According to ML-DFT (r2SCAN), a-Ge17Te16Se67 (at.%) (remark: a learned potential made the glass) has a static dielectric constant of 11.1.
At the ML-DFT (r2SCAN) level, a-(HfO2)0.758(TiO2)0.189(Y2O3)0.053 (remark: a learned potential made the glass) shows a static dielectric constant of 20.7.
According to ML-DFT (r2SCAN), amorphous Ta47Al31Hf22 oxide (remark: a learned potential made the glass) has a static dielectric constant of 14.8.
According to ML-DFT (r2SCAN), a-Si0.49Al0.35Zr0.16O1.4N0.29 (remark: a learned potential made the glass) has a static dielectric constant of 8.3.
According to ML-DFT (r2SCAN), a-Si72N19O9 (at.%, mass density 2.220 g cm⁻³) (remark: a learned potential made the glass) has a static dielectric constant of 12.9.
At the ML-DFT (r2SCAN) level, a-Ca47Se53 (at.%) (remark: a learned potential made the glass) shows a static dielectric constant of 14.1.
According to ML-DFT (r2SCAN), a-(In2O3)0.46(GeO2)0.54 (remark: a learned potential made the glass) has a static dielectric constant of 13.3.
According to ML-DFT (r2SCAN), a-B2O3–TiO2–SiO2–Al2O3 (66.1 mol% B2O3, 16.9 mol% TiO2, 13.6 mol% SiO2, 3.4 mol% Al2O3) (remark: a learned potential made the glass) has a static dielectric constant of 4.40.
According to ML-DFT (r2SCAN), a-Al56Si44 (at.%, mass density 3.029 g cm⁻³) (remark: a learned potential made the glass) has a static dielectric constant of 19.1.
According to ML-DFT (r2SCAN), a-Zr0.64Si0.36O0.07N1.29 (remark: a learned potential made the glass) has a static dielectric constant of 22.8.
At the ML-DFT (r2SCAN) level, amorphous In42Sn38Ag20 oxide (remark: a learned potential made the glass) shows a static dielectric constant of 16.2.
According to ML-DFT (r2SCAN), a-(SiO2)0.788(K2O)0.212 (remark: a learned potential made the glass) has a static dielectric constant of 5.69.